Neural-network predictions for real and hypothetical materials.

## Cs$_2$In$_2$As$_3$ (C2/m), As-on-In antisite
ML-r2SCAN with HSE06 band edges results
remark: further charges may be stable
E(0/−1) - E$_{VBM}$: 0.79 eV

## La$_2$Sn$_5$ in contact with BeTe(001)
ML-r2SCAN with HSE06 band edges results
remark: this method failed a lab check
n-type SBH: 1.50 eV

## Sr$_2$LaGa$_{11}$O$_{20}$ (Cm)
ML-DD-r2SCANH with spin-orbit coupling results
predicted band gap: 6.01 eV

## BiS$_2$F$_5$ (P1)
ML-DFT-HSE06 results
predicted band gap: 3.20 eV

## OsB$_2$ in contact with GaAs(001)
ML-r2SCAN with HSE06 band edges results
remark: this method failed a lab check
n-type SBH: 0.56 eV

## Ba$_3$Na$_{12}$Al$_2$Hg$_2$Te$_{12}$ (C2/c)
ML-r2SCAN+rVV10 results
effective mass of holes: 2.72 m_0

## K$_4$ThO$_4$ (C2/m)
ML-r2SCAN+rVV10 results
effective mass of holes: 4.8 m_0

## Os(0001)/Mg-terminated cubic perovskite-type KMgF$_3$(001) stack
ML-r2SCAN+rVV10 with HSE06 band edges results
n-type SBH: 5.12 eV

## Pr$_2$Cu$_3$SiGe$_3$Pd(11-21) slab (P-6m2)
ML-DFT-r2SCAN results
specific surface energy: 1.15 J m-2

## bilayer OsOSe
ML-r2SCAN+rVV10 results
remark: this method failed a lab check
work of adhesion (W$_{ad}$): 0.425 J m-2

## chalcopyrite CuAlTe$_2$, Te monovacancy
ML-r2SCAN+rVV10 with HSE06 band edges results
remark: further charges may be stable
E(0/−1) - E$_{VBM}$: 1.09 eV

## Ru(0001)/TiO$_2$(101) (rutile type) stack
ML-r2SCAN+rVV10 with HSE06 band edges results
n-type SBH: 0.75 eV

## Bi(0001)/La-terminated X1 oxyorthosilicate-type La$_2$SiO$_5$(010) stack
ML-r2SCAN+rVV10 results
remark: this method failed a lab check
separation work: 0.37 J m-2

## HgZnTe (Hg content 68.75%)–Cd$_{0.8125}$Mg$_{0.1875}$Se$_{0.125}$Te$_{0.875}$ heterointerface grown on CdTe(001)
ML-HSE06 with spin–orbit coupling results
remark: this method failed a lab check
valence-band edge of the first layer above that of the second layer: 0.52 eV

## Mg$_{31}$CrO$_{32}$ (P-1)
ML-DFT-HSE06 results
electronic part of the relative permittivity (ε$_{el}$): 2.99

## InAlAs (In content 81.25%)–In$_{0.75}$Al$_{0.25}$As$_{0.875}$Sb$_{0.125}$ heterointerface grown on InAs(001)
ML-HSE06 with spin–orbit coupling results
remark: this method failed a lab check
valence-band edge of the first layer above that of the second layer: -0.09 eV

## Gd$_3$Si$_5$ in contact with AlN(0001)
ML-DFT-r2SCAN results
interfacial energy γ: 1.47 J m-2

## ThO$_2$(111) covered by PbTi$_3$O$_7$(001)
ML-r2SCAN+rVV10 results
remark: this method failed a lab check
ideal work of separation (W$_{sep}$): 1.50 J m-2

## LaGdCo$_4$(100) slab (Cmmm)
ML-DFT-r2SCAN results
meta-GGA (r2SCAN) adsorption energy for *H: -0.79 eV

## RbP$_3$O$_8$(100) slab (P1)
ML-DFT-r2SCAN results
ionisation energy: 7.65 eV

## Ca$_2$Mg$_3$Cd$_2$SbAs$_9$ (Cmc2$_1$)
ML-DFT-r2SCAN results
static k value: 19.8

## KScMo$_2$O$_8$ (P31m)
ML-DFT-r2SCAN results
E$_{form}$: -2.56 eV per atom

## CaDy$_3$ZnP$_{17}$ (Imm2)
ML-HSEsol results
static k value: 14.6

## Sr$_2$EuSbO$_6$ (C2/c), 300 K
ML-DFT-r2SCAN results
isotopically pure κ$_{ph}$: 2.46 W m-1 K-1

## F-43m GaP(110) on P21/c TaON(111)
ML-r2SCAN+rVV10 with HSE06 band edges results
valence-band edge of the film above that of the substrate: 1.76 eV

## Sc$_2$MgAg (P4mm)
ML-DFT-r2SCAN results
Drude plasma energy ħΩ_p: 3.45 eV

## Ir in contact with GaP(001)
ML-DFT-r2SCAN results
interfacial energy γ: 0.80 J m-2

## Al$_2$Sn(BO$_3$)$_2$F$_2$ (I4$_1$/amd), N substitutional on O
ML-DD-RSH-CAM results
remark: further charges may be stable
E(+1/0) - E$_{VBM}$: 1.24 eV

## LiCl(100)/Sr$_2$Ge(001) heterojunction
ML-r2SCAN+rVV10 with HSE06 band edges results
valence-band edge of the film above that of the substrate: -5.31 eV

## Al–Si glass (15 at.% Al and 85 at.% Si)
ML-r2SCAN+rVV10 results
remark: a learned potential made the glass
energy of formation from the elements: 0.14 eV per atom

## SrF$_2$(110) slab (P4$_2$/mnm)
ML-DFT-r2SCAN results
specific surface energy: 0.46 J m-2

## TiSc5 (P4/mmm), neutral Sc vacancy, Sc-rich
ML-DFT-r2SCAN results
formation energy E$_f$: 1.73 eV